Machine-learning estimates, not calculations

When titanium replacing an aluminum atom next to an extra, interstitial fluorine atom in alpha-Al2O3 (R-3c) is calculated with ML-estimated HSE06, the energy lowering upon pairing, Ti_Al(+1) + F_i(0) → Ti_Al–F_i(+1) is 0.32 eV.

We ran ML-HSE06 on Ba on Zr's site next to Ti on Hf's site in HfZrO4 (Pc) (an ordered alloy) (remark: shallow levels aren't counted) and found that its position of the -2/-3 level above the VBM is 4.23 eV.

When a nearest-neighbor pair of a Cu_i interstitial and a Nb_Y substitution in bixbyite Y2O3 is calculated with ML-predicted HSE06, the binding energy for Nb_Y(+2) + Cu_i(+1) → Nb_Y–Cu_i(+3) is -0.03 eV.

When a complex of a Cu interstitial and a Na interstitial in hexagonal La2O3 is calculated with estimated HSE06, the binding energy (positive if they attract) (between neutral defects) is 1.24 eV.

We ran ML-predicted r2SCAN on the 0 state of mobile interstitial Ru in BN (zinc-blende) and found that its migration energy is 2.13 eV.

We ran ML-HSE06 on a H_i interstitial beside an extra, interstitial F atom in Si-I and found that its defect-pair binding energy for F_i(+1) + H_i(-1) → F_i–H_i(0) is 1.57 eV.

We ran estimated r²SCAN on vacancy-mediated vanadium diffusion on the Ir sublattice in iridium (Fm$\bar{3}$m) (fcc) and found that its migration barrier is 2.31 eV.

We ran ML-HSE06 on N on C's site next to interstitial Cu in 4H-SiC (remark: shallow levels aren't counted) and found that its +2/0 charge-state transition energy above the VBM is 1.9 eV.

We ran surrogate r2SCAN on migration of interstitial F in Si2N2O (Cmc21) (orthorhombic, charge +1) and found that its migration enthalpy is 1.26 eV.

We ran ML-estimated HSE06 on the K interstitial with a single Na atom replacing Zn as its nearest neighbour in wurtzite ZnO and found that its binding energy (positive if they attract) (between neutral defects) is 3.22 eV.

We ran estimated HSE06 on substitutional Al on the Sc site paired with the Ge_Sc substitutional defect at nearest-neighbour distance in cubic Sc2O3 (Ia-3) and found that its complex binding energy for total charge +2 is 0.14 eV.

We ran estimated HSE06 on an As_O substitution next to substitutional In on the Zr sublattice in monoclinic ZrO2 (remark: shallow levels aren't counted) and found that its E(+6/+4) − E_VBM is 0.98 eV.

When N at an interstitial site adjacent to a single Cu interstitial in monoclinic HfO2 (P21/c) is calculated with ML-HSE06, the E_B (neutral) is 3.28 eV.

We ran ML-estimated r2SCAN on the Sn interstitial in the 0 charge state in anatase TiO2 and found that its migration barrier is 1.04 eV.

When an extra, interstitial gallium atom paired with a hydrogen interstitial in wurtzite GaN is calculated with ML-estimated HSE06 (remark: shallow levels aren't counted), the +2/0 level relative to the VBM is 2.55 eV.

We ran ML-predicted HSE06 on a Be atom occupying a Si site paired with a Sn_Si substitution in α-quartz SiO2 and found that its binding energy, neutral complex from neutral partners is 0.82 eV.

When the first-neighbour pair formed by substitutional La on the Al site and a single Li atom replacing Al in wurtzite AlN (P63mc) is calculated with ML-predicted HSE06, the Fermi-level-dependent binding energy at mid-gap is 0.27 eV.

When a complex of germanium replacing a hafnium atom and an In_Si substitution in hafnon, HfSiO4 is calculated with surrogate HSE06, the binding energy (attraction positive) for Ge_Hf(-2) + In_Si(-1) → Ge_Hf–In_Si(-3) is -0.24 eV.

When Li on Ga's site next to S on As's site in zinc-blende GaAs is calculated with estimated HSE06, the neutral binding energy is 2.21 eV.

When a nearest-neighbor pair of interstitial Na and C on the O site in β-Ga2O3 is calculated with ML-estimated HSE06, the fixed-charge binding energy (q = -1) is 1.07 eV.

When substitutional Y on the Ga site directly beside the V_Ga defect in In0.5Ga0.5As, with In and Ga in alternate (001) planes (the real alloy is mostly random) is calculated with ML-HSE06 (remark: shallow levels aren't counted), the transition level above valence band (-2/-3) is 0.61 eV.